Estimates for ideal, clean interfaces

Q: What does estimated r2SCAN+rVV10 give for a Pm-3m LaPb3 (100)/P21/c Ba3As14 (010) stack (remark: this method failed a lab check: work of separation)?
A: The work of separation is 0.84 J/m².

Q: What does estimated r2SCAN+rVV10 give for a P6/mmm BaAg5 (10-10)/P63/mmc Ho (10-10) stack?
A: The work of separation is 2.35 J/m².

Task: estimate the estimated r2SCAN+rVV10 result for P63/mmc NbSe2(0001) on Fm-3m YSb(100).
Answer: work of separation 0.72 J/m²

Q: What does estimated r2SCAN+rVV10 give for Fm-3m Ir(110) on I4/m Zr5Te4(100)?
A: The work of separation is 3.72 J/m².

Task: estimate the estimated r2SCAN+rVV10 result for P63/mmc K3Bi(0001) on R-3m Ba3Nb2O8(0001).
Answer: work of separation 0.92 J/m²

Task: estimate the estimated r2SCAN+rVV10 result for a R-3m PtCoO2 (0001)/I41/amd BaCu2O2 (101) stack (remark: this method failed a lab check: work of separation).
Answer: work of separation 1.83 J/m²

Task: estimate the estimated r2SCAN+rVV10 result for Pm-3n V3Sb(100) on P63/mmc Ta3AlC2(0001).
Answer: work of separation 4.13 J/m²

Task: estimate the estimated r2SCAN+rVV10 result for Pm-3m TiIr3(110) on P-3m1 MgBr2(0001) (remark: this method failed a lab check: work of separation).
Answer: work of separation 0.47 J/m²

Task: estimate the estimated r2SCAN+rVV10 result for a Fm-3m Au (111)/Pa-3 PdAs2 (111) stack.
Answer: work of separation 1.88 J/m²

Task: estimate the estimated r2SCAN+rVV10 result for I4/m Ti5Te4(100) on Pnma Co2Si(100).
Answer: work of separation 2.74 J/m²

Q: What does estimated r2SCAN+rVV10 give for a P4/mmm NbIr (101)/Fm-3m Co2FeGa (100) stack?
A: The work of separation is 4.48 J/m².

Q: What does estimated r2SCAN+rVV10 give for a Cmc21 Ge2ON2 (110)/F-43m BeTe (110) stack?
A: The work of separation is 0.71 J/m².

Task: estimate the estimated r2SCAN+rVV10 result for a P63/mmc Tm (10-10)/P63/mmc Mg (10-11) stack.
Answer: work of separation 1.83 J/m²

Task: estimate the estimated r2SCAN+rVV10 result for Fd-3m LaNi2(111) on I4/mmm TiAl3(001).
Answer: work of separation 2.59 J/m²

Task: estimate the estimated r2SCAN+rVV10 result for an Im-3m W (110)/I4/mmm Sr4P2O (110) stack (remark: this method failed a lab check: work of separation).
Answer: work of separation 0.82 J/m²

Task: estimate the estimated r2SCAN+rVV10 result for TiAl (101) on top of GeO2 (101) (rutile structure) (remark: this method failed a lab check: a work of adhesion's change between two substrates).
Answer: work of separation 5.02 J/m²